Properties predicted by machine learning for materials that may not exist:

According to ML-r2SCAN, TaZrZn (Pnma) has a largest principal plasma frequency of 3.66 eV.
At the ML-r2SCAN level, CrNb2Au9 (P4/mmm) shows a largest principal plasma frequency of 4.32 eV.
At the ML-r2SCAN level, Ca2NiAu3Rh4 (P-4m2) shows a largest principal plasma frequency of 3.80 eV.
At the ML-r2SCAN level, La12GaSiGe22 (I-4m2) shows a largest principal plasma frequency of 2.86 eV.